All results below come from a machine-learned surrogate that estimates what the named method would give; none is a calculation or measurement. Some random noise has been added.

The ML-DFT-HSE06 data give the total vacancy-dopant binding energy for the Si2V cluster in diamond-cubic Ge (Fd-3m) (remark: all defects neutral) as -0.07 eV.
The ML-DFT-HSE06 value of the interstitial binding energy (relative to the existing neutral cluster and a distant neutral interstitial, positive if bound) for the Zn interstitial held at a cluster of one B substituted next to a vacancy in diamond-cubic Ge (Fd-3m) is 4.9 eV.
Note on the Zn(i)–N(Si) center in zinc blende SiGe (long-range-ordered alloy): pairing energy (neutral pair from neutral constituents, isolated defects minus complex) with ML-DFT-HSE06 is 2.4 eV.
For reference, the ML-DFT-HSE06 binding energy of the complex for neutral defects (positive means attraction) for a Cl interstitial neighboring substitutional vanadium in Si is 1.9 eV.
Density functional theory with ML-DFT-HSE06 puts the binding energy Eb (neutral defects, > 0 is attractive) for Ni on Si's site next to vanadium on Si's site in diamond cubic Si (Fd-3m) at 2.05 eV.
The ML-DFT-HSE06 functional places the binding energy (positive if they attract) (between neutral defects) for a hydrogen–platinum defect pair (H$_{\mathrm{Ge}}$–Pt$_{\mathrm{i}}$) in zincblende SiGe (F-43m, an ordered alloy) at 3.78 eV.
If ML-DFT-HSE06 is used for the Mn-Li pair (Mn_{i}–Li_{Si}) in silicon (Si), the resulting binding energy Eb (isolated defects minus complex) for neutral defects is about 2.7 eV.
With exchange and correlation described by ML-DFT-HSE06, the capture energy (drop in energy on adding one neutral interstitial to the neutral cluster) for interstitial Zn trapped by a vacancy with two Bi on neighbouring lattice sites in diamond cubic Si is about 3.83 eV.
Using ML-DFT-HSE06, we find that the binding energy E_b for neutral defects (energy cost of separating the pair) for Ca on Ge's site next to Li on Ge's site in zinc-blende SiGe (F-43m, an ordered alloy) is 2.8 eV.
System: the N_Si-Fe_i complex in diamond cubic Si; functional: ML-DFT-HSE06; binding energy (positive if they attract) (between neutral defects): 1.58 eV.
This section concerns La on Si's site next to interstitial Mn in zinc-blende SiGe (F-43m, an ordered alloy), whose complex binding energy for neutral defects (energy released on pairing) in ML-DFT-HSE06 is 2.01 eV.
Based on ML-DFT-HSE06, the binding energy Eb (positive if bound) for neutral pair from neutral constituents for a pair made of substitutional Sn on the Si site and substitutional Al on the Ge site in zincblende Si0.5Ge0.5 (an ordered alloy) is estimated at -0.10 eV.
For the binding energy Eb for neutral defects (positive if bound) of N_i–Ta_i in zinc blende Si0.5Ge0.5 (F-43m, long-range-ordered alloy), ML-DFT-HSE06 yields 1.8 eV.
Our ML-DFT-HSE06 estimate of the interstitial detachment energy (cost of moving the added interstitial far from the cluster, all species neutral) for the W interstitial trapped by the Zn2V cluster in silicon-I is 2.6 eV.
What does ML-DFT-HSE06 give for the total binding energy of a complex of one vacancy and two In and two Se on adjoining lattice sites in diamond cubic Si (Fd-3m) (remark: all defects neutral)? about 7.72 eV.
What does ML-DFT-HSE06 give for the cluster binding energy (isolated neutral vacancy and dopants minus the neutral cluster) of the vacancy-dopant cluster Sn2V in diamond-cubic Ge? 1.3 eV.
Based on ML-DFT-HSE06, the binding energy (positive if they attract) (between neutral defects) for Ru on Ge's site next to W on Ge's site in diamond-cubic Ge (Fd-3m) is estimated at 0.6 eV.
